Learned estimates of DFT results for real and hypothetical materials (not calculations).

[ML-r²SCAN] Fr2RbZrOF5 in I4mm: electron DOS mass mde = 0.45 mₑ
[ML-r²SCAN with HSE06 band edges] Ca3Au on 6H-SiC (0001) (remark: this method failed a lab check): Schottky barrier Φp = 1.87 eV
[ML-r²SCAN] monoclinic AlGd2Ge2 in C2/m, No. 12: interband ε2 at 1 eV = 24.6
[ML-r²SCAN] rhombohedral AuNi10Ga7 in R-3m, No. 166: smallest intraband plasma frequency = 4.13 eV
[ML-r²SCAN+U shifted to the HSE06 gap] tetragonal Co3HfSn2P6O24 in P4bm, No. 100: real part of the refractive index at 589 nm with the electric field perpendicular to c = 1.74
[ML-r²SCAN] tetragonal Cd2Ag2RbF7 in I4/mmm, No. 139: electron m* (∥ c) = 0.61 mₑ
[ML-r²SCAN] trigonal Ni2Cu4Te3S9 in P3c1, No. 158: phonon free energy Fph(600 K) = -149 meV atom⁻¹
[ML-HSE] tetragonal Ca3GeO in I4/mcm, No. 140: birefringence Δn = 0.012
[ML-r²SCAN shifted to the HSE06 gap] CsY(TeO3)2 in Pnma: refractive index n in the crystallographic c direction at λ = 589 nm = 1.86
[ML-r²SCAN+rVV10] Sr3Ga2Te4Se2 in Cm: C44 = 14.8 GPa
[ML-r²SCAN+rVV10] monoclinic LiK3Te2 in P21/c, No. 14: predicted smallest direct gap including spin–orbit coupling (SOC) = 2.45 eV
[ML-r²SCAN] tetragonal Fe15Nb4Si15Ge3 in P-4m2, No. 115: P(EF) = -2 %
[ML-r²SCAN] orthorhombic Ga2TaTb in Cmcm, No. 63: elastic anisotropy index Aᵁ = 0.48
[ML-r²SCAN+rVV10] Al2SnTe in I-42d, at 300 K: four-phonon percentage of the total scattering rate of heat-carrying phonons = 13.3
[ML-r²SCAN] Ag6H5F in C2/m: mh* (DOS) = 1.99 mₑ
[ML-r²SCAN] PdWCu6 in P-31m: average sound velocity = 2.65 km s⁻¹